Rough figures, taken from calculations and perturbed at random.

For a PbBi2Te4/HfS2 heterobilayer, the electron barrier from the lower sheet into the upper at the approximate r2SCAN+rVV10 with HSE06 band edges level of theory is -0.4 eV.
The entry for V_O-mediated F_O diffusion in trigonal GeO2 (P3121, α-quartz, q=+3) (remark: The guest and the vacancy have formal charges of one sign, so they may repel, and be kept together only by the definition; In r2SCAN a form with the empty site further from the guest, or the host further rearranged, lies up to 0.2 eV below the lowest compact form) records the approximate r²SCAN upper bound on the migration barrier (in all three dimensions) as 2.1 eV.
At the approximate r2SCAN (Ansatz, unrelaxed) level, the segregation energy from the bulk for B_Si at the a-Ti0.50Si0.50/Si contact (plane 3, site 1, 4 Si neighbours, sample 27) is -0.75 eV.
With the approximate HSE functional, the segregation energy (from the interior of GaSb) for magnesium substituted for gallium at the interface of InAs grown on GaSb(001) (1.33×10¹⁴ per cm²) works out to about -0.06 eV.
Approximate r²SCAN predicts the lowest energy found relative to the nearest pair (charge +1, 3.57 Å apart) for N on O's site next to a vacancy of O in rhombohedral LaAlO3 (R-3c) to be 0.4 eV.
Within approximate r²SCAN, the vacancy formation energy for V_Ti-mediated Pt_Ti diffusion in hexagonal Ti (P63/mmc, hcp) comes to about 2.2 eV.
The value we adopt for the approximate HSE migration barrier (within the (0 0 1) plane) of La migration by the interstitial mechanism in WS2 (P63/mmc, bulk 2H, charge +3) (remark: r2SCAN's barrier changed by -0.44 eV from the smaller supercell to the larger, so it may not be converged in the cell's size) is about 1.84 eV.
This section concerns Si on Sc's site next to Si on Sc's site in cubic Sc2O3 (Ia-3), whose binding energy (positive if they attract) (between neutral defects) in approximate HSE is about 1.30 eV.
Checked the approximate r2SCAN+rVV10 with HSE06 band edges hole barrier from the lower sheet into the upper for MoSi2N4 on PbI2 (remark: this method failed a lab check: barrier for holes) and got -0.29 eV.
The approximate r²SCAN segregation energy (from the interior of Si) for the Si0.5Ge0.5/Si(001) heterojunction with Ga on an interfacial Ge or Si site (0.84×10¹⁴ per cm²) (remark: the alloy is an ordered stand-in) is -0.27 eV.
The approximate r2SCAN+rVV10 with HSE06 band edges functional places the hole barrier for LaSe(100) (Fm-3m) on a KLaTe2(10-14) (R-3m) substrate (remark: this method failed a lab check: a barrier's change between two metals on one substrate) at about 1.04 eV.
Here the binding energy (positive if they attract) (between neutral defects) for Al on Hf's site next to interstitial H in HfO2 (Pca21) is given by approximate HSE as about 5.61 eV.
